# Machine-learning estimates for possibly hypothetical materials (not first-principles results)

ML-r²SCAN+rVV10 predicts that a MgPSe3(0001) [R-3]/SrTe(100) [Fm-3m] stack has an interface dipole potential step ΔV of -0.07 eV.

ML-r²SCAN+rVV10 predicts that a BaCu2S2(100) [Pnma]/SrAl4O7(001) [C2/c] stack has an interface dipole potential step ΔV of 0.07 eV.

ML-r²SCAN+rVV10 predicts that P21/c BaO2H2(001) on F-43m AlAs(110) has an interface dipole potential step ΔV of -2.35 eV.

ML-r²SCAN+rVV10 predicts that a Mo5Si3(100) [I4/mcm]/Li2O(111) [Fm-3m] stack, coincidence cell 2 has an interface dipole potential step ΔV of 2.67 eV.

ML-r²SCAN+rVV10 predicts that a SrO2(001) [I4/mmm]/Bi2Se3(0001) [R-3m] stack has an interface dipole potential step ΔV of -0.19 eV.

ML-r²SCAN+rVV10 predicts that a ZnCr2O4(100) [Fd-3m]/Ba2ZrO4(001) [I4/mmm] stack has an interface dipole potential step ΔV of 2.55 eV.

ML-r²SCAN+rVV10 predicts that an Al(111) [Fm-3m]/Si2N2O(110) [Cmc21] stack has an interface dipole potential step ΔV of -0.52 eV.

ML-r²SCAN+rVV10 gives Cmc21 K2S3(100) on P42/mnm TiO2(100) an interface dipole potential step ΔV of -0.82 eV.

ML-r²SCAN+rVV10 gives Fm-3m HfO2(110) on Cc Cu2SiS3(010) an interface dipole potential step ΔV of -2.58 eV.

ML-r²SCAN+rVV10 predicts that I4/mcm CoSn2(101) on Fm-3m PbF2(110) has an interface dipole potential step ΔV of 0.80 eV.

ML-r²SCAN+rVV10 predicts that a Rb2O(100) [Fm-3m]/Si(110) [Fd-3m] stack has an interface dipole potential step ΔV of -3.44 eV.

ML-r²SCAN+rVV10 gives an As2Te3(001) [C2/m]/BaSnO3(100) [Pm-3m] stack an interface dipole potential step ΔV of 0.24 eV.

ML-r²SCAN+rVV10 gives a KI(100) [Fm-3m]/Cu3NbS4(110) [P-43m] stack an interface dipole potential step ΔV of -0.83 eV.

ML-r²SCAN+rVV10 gives a TmN(100) [Fm-3m]/PtS(101) [P42/mmc] stack an interface dipole potential step ΔV of -1.82 eV.

ML-r²SCAN+rVV10 gives an In2O3(100) [Ia-3]/RbCl(110) [Pm-3m] stack an interface dipole potential step ΔV of 1.26 eV.

ML-r²SCAN+rVV10 gives Pnma GeS(100) on I-42d CuInTe2(110), fit 2 an interface dipole potential step ΔV of -0.19 eV.

ML-r²SCAN+rVV10 gives a BaMg2Sb2(0001) [P-3m1]/Dy2O3(110) [Ia-3] stack an interface dipole potential step ΔV of 1.72 eV.

ML-r²SCAN+rVV10 predicts that a ZnGeO3(0001) [R-3]/Sr3GaN3(0001) [P63/m] stack has an interface dipole potential step ΔV of 1.09 eV.

ML-r²SCAN+rVV10 gives a CaS(100) [Fm-3m]/BaAgSb(10-12) [P63/mmc] stack an interface dipole potential step ΔV of -0.56 eV.

ML-r²SCAN+rVV10 gives an AlAsO4(0001) [P3121]/InGaSb2(112) [P-4m2] [zincblende (110)] stack an interface dipole potential step ΔV of 0.89 eV.

ML-r²SCAN+rVV10 predicts that Pnma SnSe(100) on R-3 NiTiO3(0001) has an interface dipole potential step ΔV of -0.03 eV.

ML-r²SCAN+rVV10 gives a VB(010) [Cmcm]/LuNbO4(22-1) [C2/c] stack an interface dipole potential step ΔV of -0.19 eV.

ML-r²SCAN+rVV10 gives a CdS(0001)A [P63mc]/Ta3N5(001) [Cmcm] stack an interface dipole potential step ΔV of 0.33 eV.

ML-r²SCAN+rVV10 gives I41md NbP(101) on Imma Zn2SnO4(001) [spinel (100)] an interface dipole potential step ΔV of 0.40 eV.